Estimated by a model fitted to DFT

Q: What does ML-estimated HSE06 give for Te occupying one O site with the Ba-on-Zn substitution as its nearest neighbour in wurtzite ZnO (space group P63mc) (remark: shallow levels aren't counted)?
A: The +4/+2 ionization level above the VBM is 0.2 eV.

Q: What does estimated HSE06 give for the Ge_C-F_i complex in C (space group Fd-3m) (remark: shallow levels aren't counted)?
A: The 0/-1 level below the conduction band minimum is 4.62 eV.

Task: estimate the ML-HSE06 result for a vanadium interstitial defect neighboring an oxygen vacancy in β-Ga₂O₃.
Answer: binding energy E_b for V_O⁰ + vanadiumᵢ⁺ → (V_O–vanadiumᵢ)⁺ (> 0 is attractive) 0.54 eV

Q: What does ML-predicted HSE06 give for a complex of B on the Ge site and a Br_Si substitution in SiGe, ordered as zinc blende (the real alloy is random)?
A: The fixed-charge binding energy for B_Ge(-1) + Br_Si(+1) → B_Ge–Br_Si(0) is 0.65 eV.

Task: estimate the ML-HSE06 result for one Zn atom in place of a host Si atom and interstitial Li side by side in α-quartz SiO2.
Answer: complex binding energy with E_F at the valence band's top 0.1 eV

Task: estimate the ML-predicted HSE06 result for Fe on Y's site next to P on O's site in bixbyite Y2O3.
Answer: binding energy for all-neutral constituents 1.63 eV

Task: estimate the ML-HSE06 result for the N_O-Te_O pair in rutile SnO2 (remark: shallow levels aren't counted).
Answer: transition level above valence band (+3/+2) 1.18 eV

Task: estimate the ML-predicted HSE06 result for a nearest-neighbor pair of an extra, interstitial Co atom and a Cl atom occupying an As site in zinc-blende AlAs (space group F-43m).
Answer: binding energy of the complex formed via Cl_As(0) + Co_i(0) → Cl_As–Co_i(0) 0.57 eV

Q: What does ML-HSE06 give for W on the Ga sublattice immediately neighbouring Mn occupying one In site in crystalline InGaZnO4, with Ga and Zn ordered in rows?
A: The binding energy in the neutral charge state is 0.09 eV.

Task: estimate the ML-predicted HSE06 result for an interstitial Na atom and the C-on-Hf substitution side by side in monoclinic HfO2.
Answer: pair binding energy (C_Hf(+2) + Na_i(+1) → C_Hf–Na_i(+3)) 0.68 eV

Task: estimate the ML-estimated HSE06 result for the Al_Ga substitutional defect in the first coordination shell of the Ga monovacancy in zinc-blende GaSb (space group F-43m).
Answer: binding energy (attraction positive) for Al_Ga(0) + v_Ga(-1) → Al_Ga–v_Ga(-1) 0.07 eV

Task: estimate the ML-predicted HSE06 result for the 1NN complex of the Mn_Zr substitutional defect with Fe at an interstitial site in Hf0.5Zr0.5O2 in hafnia's polar orthorhombic form, with Hf and Zr in alternate (001) planes (remark: shallow levels aren't counted).
Answer: E(+3/+2) − E_VBM 1.42 eV

Q: What does ML-predicted HSE06 give for K replacing a Si atom next to a C_i interstitial in diamond cubic Si (space group Fd-3m)?
A: The charge-conserving binding energy for K_Si(-1) + C_i(0) → K_Si–C_i(-1) is 1.74 eV.

Task: estimate the ML-estimated HSE06 result for the 1NN complex of the Ge-on-Si substitution with the In-on-C substitution in 3C-SiC (space group F-43m).
Answer: energy lowering upon pairing, Ge_Si(0) + In_C(0) → Ge_Si–In_C(0) 0.05 eV

Q: What does estimated HSE06 give for a nearest-neighbor pair of substitutional iron on the zirconium sublattice and substitutional carbon on the oxygen sublattice in monoclinic ZrO2 (space group P21/c) (remark: shallow levels aren't counted)?
A: The +5/+4 ionization level above the VBM is 1.84 eV.

Q: What does ML-predicted HSE06 give for the C_Ga-Nb_Ga pair in wurtzite GaN (space group P63mc) (remark: shallow levels aren't counted)?
A: The ε(+1/0) − E_V is 3 eV.